Estimated by a model fitted to DFT

ML-estimated HSE06 run on polar orthorhombic HfO2, N substituting for O paired with Sc on the Hf site finished: pair binding energy at total charge 0 = 0.36 eV
ML-HSE06 run on diamond cubic Si, substitutional Pd on the Si site directly beside the B_Si substitutional defect finished: Fermi-level-dependent binding energy at the conduction band's bottom = -0.19 eV